Estimates for ideal, clean interfaces

P42/mmc PtS (101) covered by Cmcm TiSi2 (010) | estimated r2SCAN+rVV10 (remark: this method failed a lab check: work of separation) | work of separation (WoS) 2.69 J m-2
Cmcm La3TaO7 (110) covered by Pnma Nb2C (100) | estimated r2SCAN+rVV10 (remark: this method failed a lab check: work of separation) | work of separation (WoS) 2.27 J m-2
Ni(001) on TiSi-ended Ti5Si3(10−11) (Mn5Si3 structure) | estimated r2SCAN+rVV10 (remark: this method has passed no lab check, and failed one on pairs that react) | interfacial cleavage energy 4.36 J m-2
P-3m1 Sc2C (0001) covered by Fm-3m Ag (110) | estimated r2SCAN+rVV10 | work of separation (WoS) 2.6 J m-2
Al (111)/TiAl-terminated antiperovskite-structured Ti3AlN (001) interface | estimated r2SCAN+rVV10 (remark: this method has passed no lab check, and failed one on pairs that react) | interfacial cleavage energy 2.43 J m-2
Fm-3m Ar (111) covered by Pbcn Rh2S3 (100) | estimated r2SCAN+rVV10 | work of separation (WoS) 0.16 J m-2
Pna21 MgSiN2 (100) covered by I41/a CaMoO4 (101) | estimated r2SCAN+rVV10 | work of separation (WoS) 1.12 J m-2
Pm-3m NbIr3 (110) covered by Fm-3m Co2FeSi (100) | estimated r2SCAN+rVV10 | work of separation (WoS) 5.68 J m-2
Pm-3m TiRu (100) covered by P6/mmm MgB2 (10-11) | estimated r2SCAN+rVV10 | work of separation (WoS) 4.11 J m-2
Cmcm HfSi2 (021) covered by Fm-3m Au (100) | estimated r2SCAN+rVV10 | work of separation (WoS) 2.71 J m-2
Fm-3m SnTe (100) covered by Pm-3m Pd3Sn (100) | estimated r2SCAN+rVV10 (remark: this method failed a lab check: work of separation) | work of separation (WoS) 2.18 J m-2
I-42d SiO2 (001) covered by I4/mmm Ca2ZnN2 (110) | estimated r2SCAN+rVV10 | work of separation (WoS) 2.42 J m-2